Estimated by a model fitted to DFT

P6/mmm MgB$_2$(0001)/R-3c PrAlO$_3$(0001) was studied in estimated r2SCAN+rVV10 (remark: this method failed a lab check: work of separation), where its interface separation energy equals 1.38 J m-2.
P-4m2 AlInAs$_2$(100) [zincblende (110)]/R-3m Ba$_2$NF(10-14) was studied in estimated r2SCAN+rVV10, where its interface separation energy equals 0.87 J m-2.
Im-3m Cs(100)/R-3c Ti$_2$O$_3$(0001) was studied in estimated r2SCAN+rVV10, where its interface separation energy equals 0.92 J m-2.
Within estimated r2SCAN+rVV10, P6/mmm ZrB$_2$(11-20)/I4$_1$/amd Sn(110) is found to have an interface separation energy of 2.28 J m-2.